At the ML-r²SCAN level, a V₃Si/AlGaN₂ (0001) Schottky contact shows an interfacial energy σ of 0.84 J/m^2.
At the ML-r²SCAN level, a Mo₃Os/InAlAs₂ (110) Schottky contact shows an interfacial energy σ of 1.34 J/m^2.
According to ML-r²SCAN, an Yb/O-terminated diamond (111) Schottky contact has an interfacial energy σ of -5.87 J/m^2.
According to ML-r²SCAN, a ScIr/Si (001) Schottky contact, with segregated As has an interfacial energy σ of 0.55 J/m^2.